Machine-learning estimates, not calculations

crystal  symmetry  case  functional  remark  result
theta-Al2O3  C2/m  S substituting for O adjacent to B substituting for Al  ML-HSE06  shallow levels aren't counted  energy of the +3/+2 transition above the valence band top 0.38 eV
monoclinic HfO2  -  vacant O site adjacent to an interstitial Cu atom  ML-HSE06  shallow levels aren't counted  energy of the +3/+1 transition above the valence band top 3.16 eV
quartz-type GeO2  -  interstitial C next to interstitial K  ML-estimated HSE06  shallow levels aren't counted  E(+3/+2) − E_VBM 2.43 eV
wurtzite AlN  -  oxygen substituting for nitrogen next to yttrium in place of one aluminum atom  surrogate HSE06  shallow levels aren't counted  ε(0/-1) above the valence band maximum 4.95 eV
zinc-blende ZnS  F-43m  Mg on Zn's site next to interstitial Co  estimated HSE06  shallow levels aren't counted  (+2/+1) level measured from the valence band maximum 0.62 eV
α-quartz SiO2  -  I on O's site next to Zr on Si's site  ML-predicted HSE06  shallow levels aren't counted  transition level above valence band (+2/+1) 0.99 eV
2H-WSe2  P63/mmc  Ag on W's site next to N on Se's site  ML-predicted HSE06  shallow levels aren't counted  location of ε(-2/-3) above the valence band edge 1.35 eV
monoclinic ZrO2  -  Hf on Zr's site next to Se on O's site  ML-predicted HSE06  shallow levels aren't counted  transition level above valence band (0/-1) 5.11 eV
hexagonal GaN  -  nearest-neighbor pair of the gallium vacancy and a Li_Ga substitution  estimated HSE06  shallow levels aren't counted  ε(0/-1) referenced to the valence band edge 1.27 eV
C  Fd-3m  nearest-neighbor pair of a Si_C substitution and a N_C substitution  ML-predicted HSE06  shallow levels aren't counted  0/-1 level relative to the VBM 4.3 eV
HfZrO4  Pc  I_O-Y_Zr pair, an ordered alloy  estimated HSE06  shallow levels aren't counted  location of ε(+4/+2) above the valence band edge 0.75 eV
4H-SiC  P63mc  Sc_C-V_Si complex  estimated HSE06  shallow levels aren't counted  ε(+2/+1) − E_V 0.16 eV
silicon  -  Si vacancy next to a Na_i interstitial  estimated HSE06  shallow levels aren't counted  0/-1 level, VBM-referenced 0.69 eV
zinc-blende GaAs  -  C on Ga's site next to Sr on Ga's site  ML-HSE06  shallow levels aren't counted  +1/0 level relative to the VBM 0.06 eV
rutile SnO2  -  Be occupying one Sn site next to the N interstitial  ML-estimated HSE06  shallow levels aren't counted  +3/+2 level, VBM-referenced 0.11 eV
zinc-blende ZnSe  -  Ca occupying one Zn site paired with Si substituting for Se at nearest-neighbour distance  ML-predicted HSE06  shallow levels aren't counted  transition level above valence band (0/-1) 1.12 eV
zinc-blende GaP  -  Te_P substitution beside Cl in place of one P atom  estimated HSE06  shallow levels aren't counted  transition level above valence band (+2/+1) 1.12 eV
cubic BN  -  Re atom occupying a B site paired with a Sc_B substitution  ML-estimated HSE06  shallow levels aren't counted  +1/0 level, VBM-referenced 3.72 eV
hexagonal La2O3  -  Fe occupying one La site immediately neighbouring Si substituting for La  ML-HSE06  shallow levels aren't counted  0/-2 level, VBM-referenced 4.56 eV
wurtzite ZnO  -  C on Zn's site next to a vacancy of Zn  estimated HSE06  shallow levels aren't counted  +1/0 level relative to the VBM 0.48 eV
2H-MoS2  -  W occupying one Mo site in the first coordination shell of the In_Mo substitutional defect  estimated HSE06  shallow levels aren't counted  E(-1/-2) − E_VBM 0.46 eV
β-Si3N4  -  rhenium in place of one silicon atom next to the nitrogen vacancy  ML-predicted HSE06  shallow levels aren't counted  ε(+2/+1) above the valence band maximum 1.11 eV
zinc-blende InP  -  nitrogen atom at an interstitial site beside zirconium replacing an indium atom  surrogate HSE06  shallow levels aren't counted  +1/0 level, VBM-referenced 0.42 eV
hafnon, HfSiO4  -  1NN complex of La on the Hf sublattice with Ta occupying one Si site  ML-estimated HSE06  shallow levels aren't counted  -1/-2 level, VBM-referenced 6.12 eV